Hint: Sn0.45Pb0.55Se has an ML-estimated forbidden gap of 0.09 electron volts.
Hint: Y2Co2Se2O3 has an ML-estimated forbidden gap of 1.77 electron volts.
Hint: K3Al6ClO10 has an ML-estimated forbidden gap of 6.60 electron volts.
Hint: AgLa0.95Tb0.05Se2 has an ML-estimated forbidden gap of 1.70 electron volts.
Hint: In3GeSbSe7 has an ML-estimated forbidden gap of 1.62 electron volts.
Hint: ScKSn3Se8 has an ML-estimated forbidden gap of 1.29 electron volts.
Hint: LaSe0.05S1.95 has an ML-estimated forbidden gap of 1.94 electron volts.